# Properties predicted by machine learning (not simulated directly)

With ML-r²SCAN+rVV10 and r²SCAN, we obtain for Y8Sc2In10Se27 [P1] an IR intensity of the most intense mode of 915 km/mol.
Calculations on Sn13O10F6 [C2/c] with ML-r2SCAN yield an IR intensity of the most intense mode of 3191 km/mol.
With ML-r2SCAN, we obtain for barium aluminate [P-31m] an IR intensity of the most intense mode of 1205 km/mol.
Calculations on Li2ZrTeO6 [R-3] with ML-r2SCAN yield an IR intensity of the most intense mode of 2724 km/mol.
With ML-r2SCAN, we obtain for SrNa2TiS4 [I222] an IR intensity of the most intense mode of 715 km/mol.
Calculations on (O2)Mn2F9 [C2/c] with ML-r²SCAN+U and HSE06 yield an IR intensity of the most intense mode of 1033 km/mol.
Calculations on LaBiO2F2 [Pbam] with ML-r2SCAN yield an IR intensity of the most intense mode of 984 km/mol.
With ML-r²SCAN+U and HSE06, we obtain for Ga3CrO6 [P2/c] an IR intensity of the most intense mode of 1310 km/mol.
Calculations on MgNiF4 [P21/c] with ML-r²SCAN+U and HSE06 yield an IR intensity of the most intense mode of 354 km/mol.
With ML-r2SCAN, we obtain for Li2In2GeS6 [P21/c] an IR intensity of the most intense mode of 462 km/mol.
With ML-r²SCAN and HSE06, we obtain for Ba3CuIrO6 [C2/c] an IR intensity of the most intense mode of 1175 km/mol.
With ML-r2SCAN, we obtain for Sr3Ti6Ga8S6O21 [P21] an IR intensity of the most intense mode of 3544 km/mol.
Calculations on MnScAlF6 [Pnma] with ML-r²SCAN+U and HSE06 yield an IR intensity of the most intense mode of 590 km/mol.
With ML-r2SCAN, we obtain for Tl2(SO4)(TeO3)2 [P4/nnc] an IR intensity of the most intense mode of 2639 km/mol.
Calculations on Sr2ZnIrO6 [Fm-3m] with ML-r²SCAN and HSE06 yield an IR intensity of the most intense mode of 4545 km/mol.
Calculations on Ba2CuMoO6 [Fm-3m] with ML-PBEsol+U yield an IR intensity of the most intense mode of 6175 km/mol.
With ML-r²SCAN+U and HSE06, we obtain for MnGaTaO6 [P42nm] an IR intensity of the most intense mode of 3062 km/mol.
Calculations on Ba3SrF8 [I4/mmm] with ML-r2SCAN yield an IR intensity of the most intense mode of 1300 km/mol.
With ML-r2SCAN, we obtain for Ga2(CN2)3 [R-3c] an IR intensity of the most intense mode of 9030 km/mol.
Calculations on Li2Be2Ga6SiS14 [P2/m] with ML-r2SCAN yield an IR intensity of the most intense mode of 1463 km/mol.
With ML-r2SCAN, we obtain for CsCrTe2 [R3m] an IR intensity of the most intense mode of 321 km/mol.
Calculations on Sr2SiTe2Se2 [P21/m] with ML-r²SCAN+rVV10 and r²SCAN yield an IR intensity of the most intense mode of 321 km/mol.
With ML-r2SCAN, we obtain for RaCu3O4 [P1] an IR intensity of the most intense mode of 973 km/mol.
Calculations on Sc2CuO4 [I4/mmm] with ML-r²SCAN and HSE06 yield an IR intensity of the most intense mode of 2220 km/mol.
With ML-r2SCAN, we obtain for NASICON-type BaZr4(PO4)6 an IR intensity of the most intense mode of 10453 km/mol.
Calculations on HgBaS2 [I-42d] with ML-r²SCAN+rVV10 and r²SCAN yield an IR intensity of the most intense mode of 422 km/mol.
Calculations on tin(IV) selenite [P21/c] with ML-r2SCAN yield an IR intensity of the most intense mode of 1633 km/mol.
Calculations on GaSe2 [P-1] with ML-r²SCAN+rVV10 and r²SCAN yield an IR intensity of the most intense mode of 161 km/mol.
Calculations on magnesium cyanamide [I-42d] with ML-r2SCAN yield an IR intensity of the most intense mode of 2506 km/mol.
Calculations on CsCuPo3Se [P-3] with ML-r²SCAN+rVV10 and r²SCAN yield an IR intensity of the most intense mode of 294 km/mol.
Calculations on Tl10B14S25Cl2 [F23] with ML-r2SCAN yield an IR intensity of the most intense mode of 2244 km/mol.
Calculations on cesium cadmium triiodide [P63/mmc] with ML-r²SCAN+rVV10 and r²SCAN yield an IR intensity of the most intense mode of 138 km/mol.